## tetragonal CH₁₀BN₃ in I4₁/amd, no. 141
ML-r2SCAN+rVV10 shifted to the HSE06 gap results
predicted onset energy in excess of the band gap Eg: 0.145 eV

## monoclinic CaSrF₅ in P2₁/c, no. 14
ML-r2SCAN shifted to the HSE06 gap results
predicted onset energy in excess of the band gap Eg: 0.018 eV

## trigonal K₃LuSb₂O₆ in P3̄m1, no. 164
ML-r2SCAN shifted to the HSE06 gap results
predicted onset energy in excess of the band gap Eg: 0.359 eV

## monoclinic C₁₅H₁₄BrGe in Cc, no. 9
ML-r2SCAN+rVV10 shifted to the HSE06 gap results
predicted onset energy in excess of the band gap Eg: 0.035 eV